Estimates, from a fitted model

For each compound: ML-estimated refractive index; ML-estimated compression modulus [GPa]; ML-estimated enthalpy of formation from the elements [eV/atom]; ML-estimated band gap [eV]; ML-estimated volume per atom [Å³]
RbGa9O14, 1.87 160 -2.27 4.63 11.37
Zn0.09Co2.91O4 (space group Fd-3m), 2.65 230 -1.38 1.69 9.38
CaCo(TiO3)2, 2.31 170 -2.97 2.02 10.82
C0.94N0.06, 2.41 110 0.06 1.76 9.07
Al1.7Ga2.3Bi2O9, 2.08 110 -2.22 2.96 12.30
Br9Rb3WZn, 1.82 14 -1.37 1.68 32.7
Na2Mg2W3O12, 1.82 67 -2.45 4.36 13.11
Ru0.94Si1.06O4, 2.51 140 -2.12 1.57 10.61
Li8Zr0.7Pt0.3O6 (space group R-3), 1.83 90 -2.27 3.47 8.87
BaSb2Ce2O8, 2.08 100 -2.82 2.61 15.22
BClH4Li2O4, 1.52 33 -1.77 6.86 9.72
SrCoMn2O6, 2.36 120 -2.13 1.29 11.34
SrBi2Sb2F18, 1.52 32 -2.59 4.60 15.16
NaSeNO2, 1.67 27 -0.79 4.19 14.71
ErAu3Br12, 2.34 12 -0.64 1.82 32.2
Sc2Ge2P2I6O25, 1.92 48 -1.53 4.37 14.49